{"formula": "film of Pt3Rh on amorphous ZrO2, with 2 O/nm² at the interface", "xc": "ML-r2SCAN", "remark": "a learned potential made the glass; this method failed a lab check", "effective work function (EWF) [eV]": 5.41}
{"formula": "C2H6BiN9OS", "sg": "P-1", "xc": "ML-r²SCAN+rVV10", "enthalpy of formation [eV atom⁻¹]": -0.04}
{"formula": "amorphous Zn67In18Ga9Sn6 oxide", "xc": "ML-r2SCAN", "remark": "a learned potential made the glass", "DC dielectric constant": 13.6}
{"formula": "NiScCrO4", "sg": "P4122", "xc": "ML-r²SCAN+U", "remark": "without LO-TO splitting", "ω_max(Γ) [1/cm]": 682}
{"formula": "C4H14ClErO9", "sg": "C2/c", "case": "(110) surface, from the bulk band edges", "xc": "ML-HSE06", "remark": "4f levels left out", "ionization potential (IP) [eV]": 7.92}
{"formula": "Rb4Cd3Br10 (001) surface", "sg": "I4/mmm", "xc": "ML-r²SCAN+rVV10", "specific surface energy [J/m^2]": 0.18}
{"formula": "Lu2Cr2C3", "sg": "C2/m", "xc": "ML-r2SCAN", "predicted band gap [eV]": 0.00}
{"formula": "V2O3(SeO4)2", "sg": "C2/c", "xc": "ML-r²SCAN+rVV10", "CBM effective mass [m_e]": 3.9}
{"formula": "MgIrNiAu", "sg": "Pmmm", "xc": "ML-r2SCAN", "modulus of elasticity in shear [GPa]": 74}
{"formula": "β-Al0.75Ga1.25O3/β-AlGaO3 on β-Al0.75In0.5Ga0.75O3(−201)", "xc": "an ML model of a dielectric-dependent hybrid with spin–orbit coupling", "remark": "this method failed a lab check", "valence band discontinuity ΔEv (positive if higher in β-Al0.75Ga1.25O3) [eV]": 0.08}
{"formula": "YIr on InAs(110)", "xc": "ML-r2SCAN", "interface energy per unit area [J/m^2]": -0.33}
{"formula": "Pd(001)/Co-terminated CoSi(111)", "xc": "ML-r²SCAN+rVV10", "remark": "this method failed a lab check", "work of separation [J/m^2]": 4.01}